Surrogate-model predictions

| formula | theory | remark | interfacial work of separation [J/m^2] |
|---|---|---|---|
| film of orthorhombic ZnAs(100) on cubic BeSe(110) | estimated r2SCAN+rVV10 | - | 0.4 |
| film of tetragonal Nb3B2(100) on rhombohedral PdCoO2(01-12) | estimated r2SCAN+rVV10 | - | 3.64 |
| Au(111)/SrMoO3(110) stack | estimated r2SCAN+rVV10 | this method has passed no lab check, and failed one on pairs that react | 1.25 |
| film of tetragonal BiOCl(001) on orthorhombic BiInO3(100) | estimated r2SCAN+rVV10 | - | 0.34 |